Predictions of a model fitted to DFT (not simulated directly):

Calculations on a neutral O vacancy in SrLa4AlIrO11 [P3m1, no. 156] (at the O-rich extreme) with ML-r2SCAN meta-GGA yield a defect formation energy of 3.09 eV.
Calculations on a neutral Cl vacancy in Sr4AsTe2Cl [I4/mmm] (Cl-rich) with ML-r²SCAN+rVV10 yield a defect formation energy of 4.97 eV.
Calculations on a neutral Se vacancy in Ca7Cd4As4Se5 [R-3m] (Se-rich) with ML-r²SCAN+rVV10 yield a defect formation energy of 5.34 eV.
With ML-r2SCAN meta-GGA, we obtain for a neutral Te vacancy in Bi2Sb4Te9 [P-3m1, no. 164] (at the Te-rich extreme) a defect formation energy of 1.52 eV.
With ML-r²SCAN+U, we obtain for a neutral O vacancy in CuHf(BO3)2 [Pnn2, no. 34] (at the O-rich extreme) a defect formation energy of 4.53 eV.
With ML-r2SCAN meta-GGA, we obtain for a neutral O vacancy in HfP2O7 [C2] (O-rich) a defect formation energy of 4.44 eV.
Calculations on a neutral O vacancy in YNi3Ti4O12 [Im-3, no. 204] (at the O-rich extreme) with ML-r2SCAN meta-GGA yield a defect formation energy of 4.88 eV.
With ML-r²SCAN+rVV10, we obtain for a neutral Sb vacancy in cubic GdNiSb (at the Sb-rich extreme) a defect formation energy of 4.87 eV.